a-Sr<sub>2</sub>N<sub>2</sub>O<sub>7</sub> on 4H-SiC by ML-r2SCAN with hybrid band edges (remark: a learned potential made the glass; this method failed a lab check) → electron barrier 0.58 eV
a-Er<sub>2</sub>Ti<sub>2</sub>O<sub>7</sub> on GaN by ML-r2SCAN with hybrid band edges (remark: a learned potential made the glass; this method failed a lab check; 4f levels left out) → electron barrier 1.03 eV